1. Rb₃KZn₂F₉ (P3̄m1): ML-r2SCAN compression modulus 55 GPa
2. amorphous Co₀.₅₅Mo₀.₄₁Sc₀.₀₄ alloy: ML-r2SCAN (remark: a learned potential made the glass; the modulus is about 15% above a fully relaxed glass's) Young's modulus 157 GPa
3. Sr₃ZnSn₃ (Imm2), neutral Zn vacancy, Zn-rich conditions: ML-r2SCAN formation enthalpy 0.72 eV
4. Sc₂VAl₃ (P3̄m1): ML-r2SCAN compression modulus 91 GPa
5. junction between GaSb and GaAs₁₋ₓSbₓ (x = 0.9375) grown on GaSb(001): ML-HSE06+SOC (remark: this method failed a lab check) conduction band step from GaSb to GaAs₀.₀₆₂₅Sb₀.₉₃₇₅ -0.10 eV
6. Cu2CdSnSe3S (Cm), Fe on Sn's site: ML-HSE06 (remark: further charges may be stable) acceptor ionization energy (-1/0) 0.03 eV
7. LiMgAl₂F₁₂ (P1): ML-HSE06 predicted E_gap 3.22 eV
8. CrB-type NiB (111)/tetragonal Na₂HgO₂ (001) junction: ML-r²SCAN+rVV10 (remark: this method failed a lab check) ideal work of separation (W_sep) 0.91 J/m^2
9. La₄TbCuSi₂Sb₃ (C2/m): ML-PBEsol compression modulus 67 GPa
10. Cr2GeTeO8 (Cmmm), (110) surface, from the bulk band edges: ML-HSE06 VBM depth below vacuum 8.22 eV
11. VPd₉Ga₂ (P4/mmm): ML-r2SCAN predicted E_gap 0.00 eV
12. In0.3125Al0.6875As0.6875P0.1875Sb0.125/InP0.8125Sb0.1875 on In0.5625Al0.4375As(001): ML-HSE06+SOC (remark: this method failed a lab check) conduction band step from In₀.₃₁₂₅Al₀.₆₈₇₅As₀.₆₈₇₅P₀.₁₈₇₅Sb₀.₁₂₅ to InP₀.₈₁₂₅Sb₀.₁₈₇₅ -0.60 eV
13. Sr₂In₇ (P3̄m1), (011̄3) face: ML-RPBE ΔE_S (RPBE) -1.19 eV
14. R-3 ZnPdF6(01-12) on Pbcm TlF(100): ML-r²SCAN+rVV10 with HSE06 band edges valence band step from TlF to ZnPdF₆ -3.06 eV
15. InNb₃O₆ (P6₃22): ML-r²SCAN+U formation energy per atom -2.42 eV/atom
16. Sr₂Al₁₅Cu₁₁O₃₀ (Pm), (1 0 3) face: an ML model of the study of adsorption in HSE06 (starting from r²SCAN's structures) HSE06 adsorption energy of S -0.43 eV